Machine-learning estimates, not calculations

1. beta-Ga2O3 [C2/m], Be on Ga's site next to Si on O's site: estimated HSE binding energy (positive if they attract) (Be_Ga(0) + Si_O(+5) → Be_Ga–Si_O(+5)) 4.05 eV
2. molybdenite (molybdenum disulphide) [P63/mmc], K on the Mo site next to Re on the Mo site: ML-HSE (remark: shallow levels aren't counted) transition level above valence band (-1/-2) 0.74 eV
3. diamond cubic Si [Fd-3m], Ga on Si's site next to Pd on Si's site: ML-HSE binding energy (positive if they attract) (Fermi level at mid-gap) 0.59 eV
4. β-silicon nitride, Ge on the Si site next to Re on the Si site: ML-HSE binding energy (positive if they attract) (Ge_Si(0) + Re_Si(+2) → Ge_Si–Re_Si(+2)) -0.06 eV
5. 3C-silicon carbide, migration of the Hf_C–V_C pair, net charge 0: surrogate r²SCAN migration barrier 5.5 eV
6. tetragonal tin monoxide, interstitial Si (Si_i) diffusion, net charge 0: surrogate r²SCAN migration barrier 0.91 eV
7. TiO2 [I41/amd], F migration by the interstitial mechanism, anatase, charge -1: ML-predicted r²SCAN migration barrier 0.61 eV
8. h-boron nitride, Si on the B site next to a Li interstitial defect: surrogate HSE (remark: shallow levels aren't counted) transition level above valence band (+2/+1) 2.31 eV